# Approximate values from a learned model for real and hypothetical materials

Ta2Fe4C3 in Pnma
functional: ML-r²SCAN
predicted band gap: 0.00 eV